# Estimates from a network trained on simulations for materials that may not exist

orthorhombic Ca1 O3 Zn2 [Pbca], lithium replacing calcium by ML-r²SCAN with HSE06 band edges (remark: further charges may be stable) => transition level above valence band (+1/0) 0.5 eV
monoclinic As2 O8 Zn3 [P21/c], selenium replacing arsenic by ML-HSE06 (remark: further charges may be stable) => transition level above valence band (+1/0) 3.6 eV
monoclinic F1 Nb1 O2 [Cc], native fluorine interstitial by ML-r²SCAN with HSE06 band edges (remark: further charges may be stable) => transition level above valence band (+1/0) 1.5 eV
triclinic Al2 S11 Si4 [P-1], sulfur vacancy by ML-DD-RSH-CAM (remark: further charges may be stable) => transition level above valence band (+1/0) 1.2 eV
orthorhombic Cl3 Rb1 Zn1 [Pnma], strontium replacing rubidium by ML-r²SCAN+rVV10 with HSE06 band edges (remark: further charges may be stable) => transition level above valence band (+1/0) 4.6 eV
trigonal Bi1 F11 Ge1 Rb3 Y1 [P-3m1], cerium replacing bismuth by ML-r²SCAN+rVV10 with HSE06 band edges (remark: further charges may be stable) => transition level above valence band (+1/0) 2.1 eV
BaSrMgSnPo [Pnma], interstitial Sn by ML-r²SCAN with HSE06 band edges (remark: further charges may be stable) => transition level above valence band (+1/0) 0.2 eV
orthorhombic Hf1 Se2 [Pnma], niobium replacing hafnium by ML-r²SCAN with HSE06 band edges (remark: further charges may be stable) => transition level above valence band (+1/0) 0.6 eV